# ML estimates (not first-principles results)

With ML-r2SCAN+rVV10, we obtain for the (201) surface plane of K2Mg3Te4 (C222) a surface energy σ of 0.4 J/m2.